# A fitted model's guesses for real and hypothetical materials (not simulated directly)

monoclinic Rb4Cd2WO2F10 [Pm, monoclinic], (10-1) face by ML-r2SCAN+rVV10 → valence band maximum below the vacuum level 5.88 eV
monoclinic TlSbP2S6 [P2_1, monoclinic], (001) face by ML-r2SCAN+rVV10 → valence band maximum below the vacuum level 6.09 eV